## lanthanum pyrosilicate in P-1, H interstitial (H(i)), in the growth that favours it most
ML-r2SCAN with HSE06 band edges results
remark: further charges may be stable
formation energy (EF = Eg/2): 1.13 eV

## ordered Al0.375In0.25Ga0.375N in R-3
ML-r2SCAN results
static εr: 10.0

## glassy Hf0.84B0.16O0.427N0.996
ML-r2SCAN+rVV10 results
remark: a learned potential made the glass
elastic modulus: 164 GPa

## C3H4CdFN3S in P21/c
ML-r2SCAN+rVV10 results
mh: 4.8 m0

## ZrOTe in P4/nmm
ML-HSE06 results
remark: without LO-TO splitting
highest phonon wavenumber at q = 0 (without LO–TO splitting): 561 cm-1

## Pd2(SSe4)2(SeH)2·7H2O in P1
ML-r2SCAN+U+rVV10 results
B0: 18.8 GPa

## amorphous C61Sc39 oxide
ML-r2SCAN+rVV10 results
remark: a learned potential made the glass
energy of formation ΔEf: -2.82 eV per atom

## Nb2Si3Ir in C2, (100) surface
ML-r2SCAN results
vacuum work function: 4.39 eV

## YPO4·2H2O in P21/c
ML-r2SCAN+U results
mh: 11.2 m0

## GeSe3O8 in Ia-3, (111) surface
ML-r2SCAN+rVV10 results
surface energy per unit area: 0.72 J/m2

## Mg14AgAl in P4/mmm
ML-r2SCAN results
ΔEf: 0.01 eV per atom

## glassy 64.9BaO-24.3Ta2O5-10.8La2O3 (mol%)
ML-r2SCAN+rVV10 results
remark: a learned potential made the glass
volumetric mass density: 6.40 g/cc

## Mg4Se3S in R3m, S and Se on each other's sites, charge: 0
ML-r2SCAN results
energy required to interchange two atoms on nearby lattice sites: -0.01 eV

## V8C3O2 in C2/m
ML-r2SCAN results
estimated bandgap energy: 0.00 eV

## CuTeS4 in P-1
ML-r2SCAN and r2SCAN+rVV10 results
static εr: 12.2

## ordered Mg0.5Zn0.5As2 in F222
an ML model of an optimally tuned hybrid with spin-orbit coupling results
estimated bandgap energy: 1.50 eV

## Th2MgP2 in P63/mmc, (20-23) surface
ML-r2SCAN results
vacuum work function: 3.20 eV

## Zr8TaN9 in I4/mmm, neutral Zr vacancy (V(Zr)), Zr-rich
ML-r2SCAN+rVV10 results
defect formation energy: 2.17 eV

## C8H18N2O9 in P2/c
ML-r2SCAN+rVV10 and HSE06 results
static εr: 4.19

## LiLa3SiS7 in P63, substitutional Zn on the S site (Zn(S))
an ML model of the study of a defect (r2SCAN, against HSE06's band edges) results
remark: further charges may be stable
defect formation energy E_f (EF at midgap, most favorable chemical potentials): 1.65 eV

## amorphous As88Y6Ba6 oxynitride with 39% N
ML-r2SCAN+rVV10 results
remark: a learned potential made the glass
volumetric mass density: 4.60 g/cc

## KErInSiTe5 in Pmn21
ML-r2SCAN results
optical dielectric constant: 7.39

## amorphous C33B36Si31 at 2.629 g/cm³
ML-r2SCAN+rVV10 results
remark: a learned potential made the glass
energy of formation ΔEf: 0.21 eV per atom

## Tb4GaAs3 in Pm-3m, (100) surface
ML-RPBE results
NH2 adsorption energy (RPBE): -0.30 eV